Calculated results with some random noise added

[approximate HSE06] bixbyite In₂O₃, titanium–germanium complex (Ti_In–Ge_In): pair binding energy (positive means attraction) for neutral defects = -0.24 eV
[approximate HSE06] ordered Hf₀.₅Zr₀.₅O₂ in Pc, scandium–gallium complex (Sc_Hf–Ga_Hf), alloy in an ordered configuration: pair binding energy (positive means attraction) for (Ga_Hf-Sc_Hf)²⁻ formed from Ga_Hf⁻ + Sc_Hf⁻ = 0.19 eV
[approximate HSE06] m-HfO₂, zirconium–barium complex (Zr_Hf–Ba_Hf) (remark: the host may rearrange around Ba_Hf–Zr_Hf(+1); a lower state of Ba_Hf–Zr_Hf(+1) may be missing; the host may rearrange around Ba_Hf–Zr_Hf(0)): (+/0) CTL above the VBM = 0.88 eV
[approximate HSE06] α-quartz SiO₂ in P3₂21, vacancy–arsenic complex (V_Si–As_Si): pair binding energy (positive means attraction) for neutral defects = 2.46 eV
[approximate HSE06] MgO in Fm-3m, scandium–boron complex (Sc_Mg–B_Mg): pair binding energy (positive means attraction) for (B_Mg-Sc_Mg)²⁺ formed from B_Mg⁺ + Sc_Mg⁺ = 0.24 eV
[approximate HSE06] InGaZnO₄ in P2/m, lithium–aluminum complex (Li_Zn–Al_Ga), alloy in an ordered configuration: pair binding energy (positive means attraction) for (Al_Ga-Li_Zn)⁺ formed from Al_Ga⁰ + Li_Zn⁺ = -0.19 eV
[approximate r2SCAN] hcp Ru, diffusion of ruthenium-site silicon via ruthenium vacancies: migration barrier in all three dimensions = 1.6 eV
[approximate HSE06] 2H-AlN, scandium–sulfur complex (Sc_Al–S_N): pair binding energy (positive means attraction) for (S_N-Sc_Al)⁺ formed from S_N⁺ + Sc_Al⁰ = -0.48 eV
[approximate HSE06] α-Al₂O₃ in R-3c, oxygen–aluminum divacancy (V_O–V_Al): (+/0) CTL above the VBM = 0.76 eV
[approximate r2SCAN] diamond-cubic Si, interstitial chlorine diffusion, q=+1 (remark: The program warned of excitonic_instability at the lowest form or on the highest hop, so an electronic state may not be the lowest; At the highest saddle the closed shell isn't the lowest electronic state): migration barrier in all three dimensions = 1.7 eV
[approximate HSE06] hexagonal La2O3 in P-3m1, Ge on La's site next to N on O's site (remark: the host may rearrange around N_O(+1)): pair binding energy (positive means attraction) for (Ge_La-N_O)²⁺ formed from Ge_La⁺ + N_O⁺ = 0.82 eV
[approximate HSE06] C in Fd-3m, oxygen–aluminum complex (O_C–Al_C): pair binding energy (positive means attraction) for EF = Ev + Eg/2 = 3.89 eV